Formula, Space group, Case, Functional, Result
AlV2Cr2Ni3, Cmme, -, ML-r²SCAN, D(E_F) 0.687 per eV per atom
Ni2Sn5, P4/nmm, -, ML-r²SCAN, reflectivity (550 nm) 68.0 %
Sn6H11SO3, P21, -, ML-r2SCAN+rVV10, electron effective mass for density of states calculations 2.65 m_0
Sr3Al4Mn4, Immm, -, ML-r²SCAN, interband ε_2 at 5 eV 4.74
Na2SnO2, P21/c, -, ML-r2SCAN shifted to the HSE06 gap, 589 nm birefringence 0.205
Sr3PbCl4F4, P4mm, -, ML-r²SCAN, valence-band separation E_v1 − E_v2 0.529 eV
Ge7MoSe16, P-6m2, "V_Se^0, Se-rich growth conditions", ML-r2SCAN+rVV10, change in total magnetic moment 0.01 μ_B
Sr2HfNi3SnO9, P-1, -, ML-r²SCAN, polaron effective mass m*_p (electron) 0.96 m_0
Ca16CoGe7O32, P1, -, ML-r²SCAN, energy gain of the FM state over the most stable alternative spin configuration 0 meV per magnetic atom
YMnBi2, P63/mmc, -, ML-r²SCAN, reflectivity (550 nm) 46.5 %
Cs2Cl2TiO4, P-1, -, ML-r²SCAN, energy separation to the next conduction band 0.06 eV
FrTl(SO4)2, R-3, -, ML-r²SCAN, mean atomic volume 16.8 Å^3/atom